Estimates, from a fitted model

For each compound: ML-estimated Debye temperature [kelvin]; ML-estimated coefficient of thermal expansion [10⁻⁶ K⁻¹]; ML-estimated thermal conductivity [W/(m K)]; ML-estimated Youngs modulus [gigapascals]; ML-estimated melting point [K]
LaGeRh4: 301 10 14.8 174 1900
BaTl2GeS4: 168 17 0.61 33.0 1100
Hf4Ge6Ir7: 295 9 5.1 260 2200
Nb2S: 368 9 7.4 188 2000
HfV2Sn4: 268 12 2.30 148 1400
EuNiSi3: 403 12 19.8 162 1500
Tb3TiCo3SiN3: 425 10 6.8 221 1900
NiO5SrY2: 420 11 2.83 184 2300